Properties predicted by machine learning for possibly hypothetical materials:

We ran ML-r²SCAN on the (010) surface of NiS2 (Pnnm) and found that its surface energy is 0.65 J m⁻².
We ran ML-r2SCAN+rVV10 on the (10-12) surface of La2RuTe2 (P-3m1) and found that its surface energy is 0.58 J m⁻².
When Br₂GeNd₂(101̄2) (#164) is calculated with ML-r2SCAN+rVV10, the surface energy is 0.50 J m⁻².
When Ag₂CaGeS₃Se(111) (#8) is calculated with ML-r²SCAN, the surface energy is 0.40 J m⁻².
When GePtSe(110) (#198) is calculated with ML-r²SCAN, the surface energy is 1.26 J m⁻².
We ran ML-r²SCAN on AlHgRbSe₃(001) (#14) and found that its surface energy is 0.16 J m⁻².
We ran ML-r²SCAN on the (301) surface of Ti2WB2 (P4/mbm) and found that its surface energy is 3.39 J m⁻².
We ran ML-r²SCAN on the (010) surface of Ba2Sb2Se5 (P212121) and found that its surface energy is 0.31 J m⁻².
When Ir₆MnTi₅(101̄) (#10) is calculated with ML-r²SCAN, the surface energy is 2.48 J m⁻².
When BiCaHfLaO₆(43̄1̄1) (#146) is calculated with ML-r²SCAN, the surface energy is 1.07 J m⁻².
We ran ML-r2SCAN+rVV10 on AgAl₂CuTe₄(132) (#82) and found that its surface energy is 0.53 J m⁻².
We ran ML-r²SCAN on Mg₃Ta₅(111) (#140) and found that its surface energy is 1.75 J m⁻².
We ran ML-r²SCAN on SSeZr(101̄9) (#156) and found that its surface energy is 0.39 J m⁻².
We ran ML-r²SCAN on the (0001) surface of CaHfRuO6 (P-31c) and found that its surface energy is 0.61 J m⁻².
We ran ML-r²SCAN on AlCuSe₄Zn₂(102) (#121) and found that its surface energy is 0.47 J m⁻².
We ran ML-RPBE on Ni₄Tl₃(110) (#15) and found that its surface energy is 0.43 J m⁻².
We ran ML-r²SCAN on Ba₂ClNbO₈Se₂(001) (#4) and found that its surface energy is 0.37 J m⁻².
We ran ML-r²SCAN on the (111) surface of Pr2SrSi2 (P4/mbm) and found that its surface energy is 1.00 J m⁻².
We ran ML-r²SCAN on Cu₃Hf₈Rh(110) (#123) and found that its surface energy is 2.05 J m⁻².
We ran ML-r2SCAN+rVV10 on Ca₂HfO₄(311) (#12) and found that its surface energy is 1.06 J m⁻².
When Ce₃Sb₅ScTe₃(001) (#10) is calculated with ML-r²SCAN, the surface energy is 0.45 J m⁻².
We ran ML-r²SCAN on Co₄GaLa₄(001) (#12) and found that its surface energy is 0.70 J m⁻².
We ran ML-r²SCAN on the (310) surface of Tl2Pb2O3 (C2/c) and found that its surface energy is 0.18 J m⁻².
When the (2-1-12) surface of PbSn2O6 (P-31m) is calculated with ML-r²SCAN, the surface energy is 1.28 J m⁻².